| Crystal | Symmetry | System | Method | Remark | Result |
|---|---|---|---|---|---|
| W3Ir/a-Al2O3, interfacial oxygen 7 nm⁻² | - | - | ML-DFT (r2SCAN) | a learned potential made the glass; this method failed a lab check | effective work function 5.11 eV |
| a-La0.7Sc0.3O1.5/GaN interface | - | - | ML-r2SCAN with hybrid band edges | a learned potential made the glass; this method failed a lab check | CBM of La0.7Sc0.3O1.5 relative to GaN 1.74 eV |
| Hf-Ti-O glass (cation ratio Hf:Ti = 96:4) | - | - | ML-r2SCAN with HSE06's shift | a learned potential made the glass; this method failed a lab check | predicted optical band gap Eg from the Tauc plot 4.76 eV |
| interface of KNbO3 with YSc0.5In0.5O3, pseudomorphic on Ba0.5Pb0.5TiO3(001) | - | - | an ML model of a dielectric-dependent hybrid with spin–orbit coupling | this method failed a lab check | VBM of KNbO3 relative to YSc0.5In0.5O3 0.20 eV |
| SnS2 monolayer/Sb(01-12) interface | - | - | ML-r2SCAN+rVV10 with HSE06 band edges | this method failed a lab check | electron injection barrier 0.23 eV |
| monoclinic Rh6Ga4Cr5Y2 | P21/c, No. 14 | - | ML-DFT (r2SCAN) | - | shear modulus μ 61 GPa |
| monolayer InSe on HfSiS | - | - | ML-r2SCAN+rVV10 | - | unrelaxed interfacial cleavage energy 0.30 J m-2 |
| SrMnCuSiTe4 | I-4 | - | ML-DFT (r2SCAN) | - | r2SCAN high-frequency relative permittivity 9.6 |
| orthorhombic Bi5B4N9 | Pbcm, No. 57 | temperature: 300 K | ML-DFT (r2SCAN) | - | lattice thermal conductivity κl in the absence of isotopic disorder 2.33 W m-1 K-1 |
| Ge–As–Se glass (19 at.% Ge, 6 at.% As and 75 at.% Se) | - | - | ML-r2SCAN+rVV10 | a learned potential made the glass | ΔEf -0.10 eV atom⁻¹ |
| Zr–Te–Se glass (16 at.% Zr, 9 at.% Te and 75 at.% Se) | - | - | ML-r2SCAN with HSE06's shift | a learned potential made the glass; this method failed a lab check | predicted optical band gap Eg from the Tauc plot 1.26 eV |
| orthorhombic Pt2PdB | Imma, No. 74 | interstitial Pt (Pt_i) diffusion, path: the easiest | ML-r2SCAN on a learned potential's paths | - | Em 0.61 eV |
| rhombohedral Al2S3 (aluminium sulphide) | R32, No. 155 | migration of the Al vacancy, ion charge: 2, path: the easiest | ML-r2SCAN on a learned potential's paths | - | Em 0.88 eV |
| GaAs/In0.1875Al0.8125As0.6875Sb0.3125 on InP(001) | - | - | ML-HSE06 with spin–orbit coupling | this method failed a lab check | CBM of In0.1875Al0.8125As0.6875Sb0.3125 relative to GaAs 0.70 eV |
| orthorhombic Mn3PrBa2O7 | Pmmm, No. 47 | - | ML-DFT-PBEsol | - | incompressibility 134 GPa |
| hexagonal Pt2BeTi6 | P-62m, No. 189 | - | ML-DFT (r2SCAN) | - | plasma energy ħω_p 2.57 eV |
| triclinic Sn4ZrO10 | P-1, No. 2 | - | ML-DFT (r2SCAN) | without LO-TO splitting | highest optical phonon frequency at Γ 766 cm^-1 |
| orthorhombic CaGaO4B | Ccc2, No. 37 | F-for-O substitution (F_O) | ML-DD-RSH-CAM | further charges may be stable | (-/0) acceptor level above the valence band 6.96 eV |
| α-In2Se3 monolayer (octahedral In down)/Td-WTe2 interface | - | - | ML-r2SCAN+rVV10 | - | unrelaxed interfacial cleavage energy 0.27 J m-2 |
| BaSr3TiAs4 | P-43n | - | ML-hybrid DFT (HSE06) | - | predicted E_gap 1.86 eV |
| orthorhombic GeAs2S | Pmn21, No. 31 | - | ML-GW (G0W0 from r2SCAN) | - | predicted E_gap 1.18 eV |
| orthorhombic Al2NiBa | Cmcm, No. 63 | - | ML-PBEsol with spin–orbit coupling | - | ρ(300 K) 29.9 μΩ·cm |
| amorphous Sr60Si21Fe19 oxide | - | - | ML-DFT (r2SCAN) | a learned potential made the glass | predicted band gap (tail states included) 3.35 eV |
| TaNi2Ga on GaAs(110) | - | - | ML-r2SCAN with HSE06 band edges | this method failed a lab check | electron injection barrier 0.53 eV |